# A fitted model's guesses for possibly hypothetical materials (not first-principles results)

ML-HSE06 + SOC run on Al0.9375Ga0.0625As0.125Sb0.875/GaAsSb (Sb content 56.25%) heterostructure, pseudomorphic on In0.375Al0.625As(001) (remark: this method failed a lab check) finished: VBM of Al0.9375Ga0.0625As0.125Sb0.875 relative to GaAs0.4375Sb0.5625 = -0.1 eV
ML-r²SCAN run on SrZnSn2 (P21/m, monoclinic) finished: estimated electronic band gap = 0.0 eV
ML-DD-RSH-CAM run on In2AlN3 (Cmc21, orthorhombic), Mg_Al defect (remark: further charges may be stable) finished: E(0/−1) - E_VBM = 0.7 eV
ML-r²SCAN+rVV10 with HSE06 band edges run on Cu(111) on BaO-terminated cubic perovskite-type BaSnO3(001) finished: electron Schottky barrier = -0.1 eV
ML-r²SCAN+rVV10 with HSE06 band edges run on monolayer MoSi2N4 on AuIn2(111) (remark: this method failed a lab check) finished: electron Schottky barrier = 0.3 eV
ML-r²SCAN+rVV10 run on Mg4BeHgSe6 (P212121, orthorhombic) finished: effective mass of holes = 1.5 m0
ML-r²SCAN run on Ti3Pt5 on H-terminated diamond(001) finished: areal energy density of the interface = 2.1 J m⁻²
ML-r²SCAN+rVV10 with HSE06 band edges run on Pnnm NiSb2(110) on F-43m InAs(110) (remark: this method failed a lab check) finished: electron Schottky barrier = -0.2 eV
ML-r²SCANh run on CaBiAsS5 (Pbca, orthorhombic) (remark: without LO-TO splitting) finished: highest Γ-point phonon frequency = 438 cm⁻¹
ML-r²SCAN with HSE06 band edges run on MoNi4 on CdTe(001) (remark: this method failed a lab check) finished: electron Schottky barrier = 0.5 eV
ML-r²SCAN+rVV10 run on Ta3V (R-3m) finished: compression modulus = 183 GPa
ML-r²SCAN run on beta-hafnium, single indium impurity atom finished: solution energy relative to the elemental solute = -0.6 eV